Estimated by a model fitted to DFT

With ML-r²SCAN+rVV10, we obtain for a film of ZrB2(0001) (P6/mmm) on Pr2O2S(0001) (P-3m1) (remark: this method failed a lab check: work of separation) a work of separation of 1.86 J/m².
Calculations on a film of Nb3S4(10-10) (P6_3/m) on SrTe(100) (Fm-3m) with ML-r²SCAN+rVV10 (remark: this method failed a lab check: work of separation) yield a work of separation of 0.95 J/m².
Calculations on a film of Ir(110) (Fm-3m) on Ba2ZnBi2(011) (Ibam) with ML-r²SCAN+rVV10 (remark: this method failed a lab check: work of separation) yield a work of separation of 2.69 J/m².
Calculations on Pm-3m LaPb3(110) on Fm-3m KH(110) with ML-r²SCAN+rVV10 (remark: this method failed a lab check: work of separation) yield a work of separation of 0.6 J/m².
With ML-r²SCAN+rVV10, we obtain for P-3m1 Tm2O2S(0001) on I41/amd TbVO4(100) a work of separation of 1.03 J/m².
With ML-r²SCAN+rVV10, we obtain for a film of Ta2C(01-11) (P-3m1) on PdF4(100) (Fdd2) (remark: this method failed a lab check: work of separation) a work of separation of 5.85 J/m².
With ML-r²SCAN+rVV10, we obtain for Pm-3m MgAg(100) on Pnma CaZrO3(100) (remark: this method failed a lab check: work of separation) a work of separation of 1.27 J/m².
Calculations on a film of Co(111) (Fm-3m) on Zr3AlN(010) (Cmcm) with ML-r²SCAN+rVV10 yield a work of separation of 4.24 J/m².
Calculations on a film of HfW2(100) (Fd-3m) on Bi2Ir2O7(100) (Fd-3m) with ML-r²SCAN+rVV10 yield a work of separation of 5.85 J/m².
With ML-r²SCAN+rVV10, we obtain for a film of Co2AlSi2(01-11) (P-3m1) on Co2MnGe(100) (Fm-3m) a work of separation of 4.24 J/m².
With ML-r²SCAN+rVV10, we obtain for a film of Ra(110) (Im-3m) on V2MoO8(010) (Cmm2) (remark: this method failed a lab check: work of separation) a work of separation of 2.86 J/m².
Calculations on the Al(001)/ZrC(001) interface with ML-r²SCAN+rVV10 (remark: this method has passed no lab check, and failed one on pairs that react) yield a work of separation of 2.21 J/m².